Values estimated by a neural network (not calculations).

[ML-r2SCAN] NiAsF5 (P21/c): electron effective mass = 8 m_e
[ML-r2SCAN+rVV10] NaKRb2Br4 (No. 10): electron effective mass = 0.4 m_e
[ML-r2SCAN+U] Mn3ZrSb2(PO4)6 (P1): electron effective mass = 11 m_e
[ML-r2SCAN+rVV10] RbLaHgS3 (Cmcm): electron effective mass = 0.4 m_e
[ML-r2SCAN] Mo3Cr2Y4O18 (No. 2): electron effective mass = 3 m_e
[ML-r2SCAN+rVV10] PbIBr2 (No. 12): electron effective mass = 1.6 m_e
[ML-r2SCAN] LuHSe (P-6m2): electron effective mass = 0.3 m_e
[ML-r2SCAN] Ta2Na3K3Te8 (No. 160): electron effective mass = 1.4 m_e